Neither calculated nor measured, every value below is a machine-learned model's estimate of what the named method would find. Some random noise has been added.

What does ML-r2SCAN+rVV10 give for the relaxed separation work (lower of the values for leaving the impurity on the film or on the substrate) of a film of Ca(111) on C-ended WC(0001) (tungsten carbide structure) with F at a coverage of 0.71 ML at the interface (remark: this method has passed no lab check, and failed one on pairs that react)? about 3.49 J/m².
Checked the ML-r2SCAN+rVV10 separation energy per unit area (after relaxation, impurity kept on the side that minimizes the energy) for Sn(100) on TiSi2(001) (C49 structure) with Si at a dose of 5.3e14 cm^-2 trapped beneath the film (remark: this method has passed no lab check, and failed one on pairs that react) and got 1.1 J/m².
The ML-r2SCAN prediction for the relaxed adhesion energy (work per area to split the interface, minimized over which surface keeps the impurity) of Pb(001) on RuSi(110) (caesium chloride structure) with Mg at a dose of 1.1e15 cm^-2 trapped beneath the film (remark: not checked against measurements) is 1.4 J/m².
Applied to the Pb(111)-on-rutile-type MgF2(110) interface carrying 1.07 ML of H (remark: this method failed a lab check: a work of adhesion's change between two substrates), ML-r2SCAN+rVV10 gives the relaxed work of separation (impurity left on the energetically preferred surface) as about 0.42 J/m2.
Result for the NiAl(110)/fluorite-type CoSi2(111) boundary decorated with 1.0e15 Cl atoms per square centimetre (remark: not checked against measurements), ML-r2SCAN level, relaxed film-substrate work of separation: 0.1 J/m2.
Question: For the Bi(0001)/MoN-ended MoN(11-20) (δ-MoN structure) interface after the addition of C at a coverage of 1.14 ML (remark: not checked against measurements), what is the relaxed film-substrate work of separation in ML-r2SCAN? Answer: 0.18 J/m2.
The ML-r2SCAN result for the separation energy per unit area (after relaxation, impurity kept on the side that minimizes the energy) of N-ended tungsten carbide-type TaN(0001) coated with Na(110), with S at an areal density of 9.0 nm^-2 at the boundary (remark: not checked against measurements) is 0.01 J/m2.
The ML-r2SCAN number for the work of separation (relaxed separated slabs minus the joined interface, per unit area, with the impurity on its preferred side) of the RuAl(110)/Sr-ended orthorhombic perovskite-type SrHfO3(101) interface after the addition of 0.35 ML of B (remark: not checked against measurements) is 1.9 J/m².
If you need the work of adhesion (energy per area to part the interface into relaxed surfaces, leaving the impurity where the energy is lower) for a layer of In(101) on a substrate of TiN(110) (rock salt structure) with O at an areal density of 12.5 nm^-2 sandwiched between them (remark: not checked against measurements), ML-r2SCAN gives about 0.9 J/m².
We report the ML-r2SCAN+rVV10 impurity-modified work of separation for Sb(0001) in contact with Al2O3(0001) (corundum structure) across an interface containing F at a coverage of 2.00 ML (remark: this method failed a lab check: a work of adhesion's change between two substrates) as 1.2 J/m2.
Method: ML-r2SCAN; property: relaxed separation work; structure: AgMg(110) on W2B(101) (CuAl2 structure) with B at a coverage of 0.19 ML between them (remark: not checked against measurements); value: 2.4 J/m².
System: Sn(100)/CeO2(111) (fluorite structure) with Cl at 0.92 monolayer coverage between film and substrate (remark: this method failed a lab check: a work of adhesion's change between two substrates); functional: ML-r2SCAN+rVV10; work of adhesion (energy per area to part the interface into relaxed surfaces, leaving the impurity where the energy is lower): 0.6 J/m2.
The interfacial work of separation for a film of Zn(0001) on TiO2(110) (rutile structure) with 3.9 atoms of Si per square nanometre at the interface (remark: not checked against measurements), according to ML-r2SCAN, is about 0.7 J/m2.
Note on an overlayer of Ir(111) on rutile-type RuO2(101) with 13.4 atoms/nm² of B at the buried interface (remark: not checked against measurements): relaxed separation work (lower of the values for leaving the impurity on the film or on the substrate) with ML-r2SCAN is 4.04 J/m².
Entry for the Sn(100)/lithium niobate-type LiNbO3(11-20) interface after the addition of 1.2e15 atoms/cm² of H (remark: this method failed a lab check: a work of adhesion's change between two substrates): ML-r2SCAN+rVV10 relaxed work of adhesion = 0.1 J/m².
The entry for Cu(111) on Ta-ended ε-Fe2N-type Ta2N(0001) with 4.1e14 Si atoms per square centimetre where the two meet (remark: not checked against measurements) records the ML-r2SCAN work of separation (relaxed, with the impurity staying on whichever surface gives the lower energy) as 2.9 J/m2.
